Surrogate-model predictions

Q: What does surrogate r2SCAN+rVV10 give for MoO2(001) [P42/mnm] grown on Ni(100) [Fm-3m]?
A: The work of separation (WoS) is 2.6 J m-2.

Q: What does surrogate r2SCAN+rVV10 give for CdCl2(0001) [R-3m] grown on MgGeAs2(110) [I-42d]?
A: The work of separation (WoS) is 0.18 J m-2.

Task: estimate the surrogate r2SCAN+rVV10 result for Fd-3m ZrMo2(111) on P42/mnm MgTa2O6(101) (remark: this method failed a lab check: work of separation).
Answer: work of separation (WoS) 2.27 J m-2

Task: estimate the surrogate r2SCAN+rVV10 result for P21/m HfTe3(001) on Pnma SrSnO3(001) (remark: this method failed a lab check: work of separation).
Answer: work of separation (WoS) 0.4 J m-2

Task: estimate the surrogate r2SCAN+rVV10 result for ThTe(110) [Pm-3m] grown on TiSi(001) [Pnma].
Answer: work of separation (WoS) 1.89 J m-2

Task: estimate the surrogate r2SCAN+rVV10 result for BAs(111)A [F-43m] grown on SmSI(0001) [R-3m].
Answer: work of separation (WoS) 0.24 J m-2

Q: What does surrogate r2SCAN+rVV10 give for Cu3Au(111) [Pm-3m] grown on BaTe3(100) [P-421m] (remark: this method failed a lab check: work of separation)?
A: The work of separation (WoS) is 1.31 J m-2.

Task: estimate the surrogate r2SCAN+rVV10 result for I4/mmm In(101) on Pnna BiNbO4(010) (remark: this method failed a lab check: work of separation).
Answer: work of separation (WoS) 0.9 J m-2

Task: estimate the surrogate r2SCAN+rVV10 result for MoS2(0001) [P63/mmc] grown on Ar(111) [Fm-3m].
Answer: work of separation (WoS) 0.15 J m-2

Q: What does surrogate r2SCAN+rVV10 give for MgCl2(0001) [P-3m1] grown on CuScS2(11-20) [P3m1]?
A: The work of separation (WoS) is 0.25 J m-2.

Q: What does surrogate r2SCAN+rVV10 give for Pmmn RuB2(100) on F-43m InP(111)A (remark: this method failed a lab check: work of separation)?
A: The work of separation (WoS) is 1.79 J m-2.

Task: estimate the surrogate r2SCAN+rVV10 result for BaO(100) [Fm-3m] grown on Bi2Al4O9(001) [Pbam].
Answer: work of separation (WoS) 0.83 J m-2